ML estimates for materials that may not exist

Q: What does ML-r²SCAN+rVV10 with HSE06 band edges give for a F_Se center in Ag19 Cd1 Cl3 F16 Se1 (#2) (under the most favorable growth conditions for the defect) (remark: further charges may be stable)?
A: The formation energy with Fermi level in mid gap is 0.60 eV.

Task: estimate the ML-r²SCAN with HSE06 band edges result for a C_O center in kappa-Al2O3 (under the most favorable growth conditions for the defect) (remark: further charges may be stable).
Answer: formation energy with Fermi level in mid gap 4.02 eV

Q: What does an ML model of the study of a defect (r²SCAN+rVV10, against HSE06's band edges) give for F on O's site in WO2 (P63/mmc) (remark: further charges may be stable)?
A: The defect's formation energy in mid-gap, under the growth that favours it is 1.67 eV.

Task: estimate the ML-r²SCAN+rVV10 with HSE06 band edges result for a V_Sb center in Ba3 Sb3 Sc1 (#14) (under the most favorable growth conditions for the defect) (remark: further charges may be stable).
Answer: formation energy with Fermi level in mid gap 1.47 eV